Estimates for ideal, clean interfaces

TiSe(10-10) [P6$_3$/mmc]/LuPd(100) [Pm-3m] junction | estimated r²SCAN+rVV10 | W$_{sep}$: 2.2 J m⁻²
CdSe(0001)A [P6$_3$mc]/BaMg$_2$Bi$_2$(0001) [P-3m1] junction | estimated r²SCAN+rVV10 | W$_{sep}$: 0.9 J m⁻²
BaSe(100) [Fm-3m]/InGaO$_3$(10-12) [P6$_3$/mmc] junction | estimated r²SCAN+rVV10 | W$_{sep}$: 0.7 J m⁻²
V$_6$Si$_5$(010) [Ibam]/LiNbO$_2$(0001) [P6$_3$/mmc] junction | estimated r²SCAN+rVV10 (remark: this method failed a lab check: work of separation) | W$_{sep}$: 0.9 J m⁻²
V$_2$GaC(10-10) [P6$_3$/mmc]/Ba$_2$ZnN$_2$(110) [I4/mmm] junction | estimated r²SCAN+rVV10 (remark: this method failed a lab check: work of separation) | W$_{sep}$: 1.3 J m⁻²
LaCuO$_3$(01-12) [R-3c]/MgPd(111) [Pm-3m] junction | estimated r²SCAN+rVV10 | W$_{sep}$: 4.7 J m⁻²
BeAl$_2$O$_4$(100) [Pnma]/GeO$_2$(101) [P4$_2$/mnm] junction | estimated r²SCAN+rVV10 | W$_{sep}$: 2.6 J m⁻²
PtCoO$_2$(0001) [R-3m]/SrHg(100) [Pm-3m] junction | estimated r²SCAN+rVV10 | W$_{sep}$: 4.6 J m⁻²
Im-3m Cr(110) on Fddd RuGa2(111) | estimated r²SCAN+rVV10 (remark: this method failed a lab check: work of separation) | W$_{sep}$: 3.1 J m⁻²
SnF$_3$(110) [Fm-3m]/Sr$_2$NI(10-14) [R-3m] junction | estimated r²SCAN+rVV10 | W$_{sep}$: 0.8 J m⁻²
Fe$_4$N(111) [Pm-3m]/Te$_2$O$_5$(10-1) [P2$_1$] junction | estimated r²SCAN+rVV10 (remark: this method failed a lab check: work of separation) | W$_{sep}$: 4 J m⁻²
ScRh$_3$(100) [Pm-3m]/PdAs$_2$(100) [Pa-3] junction | estimated r²SCAN+rVV10 | W$_{sep}$: 3.4 J m⁻²